Surrogate-model predictions

crystal	symmetry	system	functional	remark	result
anatase TiO2	I41/amd	first-neighbour pair formed by one C atom in place of a host Ti atom and an extra Be atom between lattice sites	ML-estimated HSE06	shallow levels aren't counted	+3/+2 ionization level above the VBM 0.49 eV
monoclinic ZrO2	-	Mg on the Zr site paired with Nb replacing a Zr atom	ML-HSE06	shallow levels aren't counted	transition level above valence band (+1/-1) 1.17 eV
wurtzite GaN	P63mc	Si at a site normally held by N next to the Y_Ga substitutional defect	estimated HSE06	shallow levels aren't counted	+3/+2 level, VBM-referenced 0.67 eV
cubic BAs	F-43m	Ge on B's site next to Si on B's site	ML-HSE06	shallow levels aren't counted	ε(+1/0) referenced to the valence band edge 1.81 eV
low quartz (SiO2)	-	nearest-neighbor pair of silicon on the oxygen site and substitutional carbon on the oxygen sublattice	ML-estimated HSE06	shallow levels aren't counted	position of the +3/+2 level above the VBM 0.22 eV
zinc-blende GaAs	-	Se-on-As substitution next to a vacancy on the As sublattice	estimated HSE06	shallow levels aren't counted	ε(+2/0) − E_V 0.48 eV
β-Ga2O3	-	Ta at a site normally held by Ga with W substituting for Ga as its nearest neighbour	surrogate HSE06	shallow levels aren't counted	(+3/+2) level measured from the valence band maximum 2.81 eV
HfZrO4	Pc	Cd on the Zr site next to substitutional Zn on the Zr sublattice, an ordered alloy	estimated HSE06	shallow levels aren't counted	transition level above valence band (+2/+1) 0.31 eV